Rough figures, taken from calculations and perturbed at random

According to approximate hybrid DFT (HSE06), C on O's site next to interstitial F in monoclinic HfO2 (P21/c) (remark: C_O–F_i(+4) can rearrange into a lower defect; C_O–F_i(+3) can rearrange into a lower defect; C_O–F_i can rearrange into a lower defect) has a transition level above valence band (+4/+3) of 1.68 eV.
At the approximate hybrid DFT (HSE06) level, a P atom occupying a C lattice site paired with a F atom occupying a C lattice site in 4H-SiC (P63mc, No. 186) (remark: F_C–P_C(+4) may not be converged) shows a transition level above valence band (+4/+2) of 0.25 eV.
According to approximate hybrid DFT (HSE06), Cr at an interstitial site paired with substitutional B in diamond cubic Si (Fd-3m, No. 227) has a binding energy (positive if they attract) (Fermi level at mid-gap) of 0.38 eV.
According to approximate hybrid DFT (HSE06), a N vacancy defect paired with a Ga atom occupying an Al lattice site in w-AlN has a binding energy (positive if they attract) (between neutral defects) of 0.71 eV.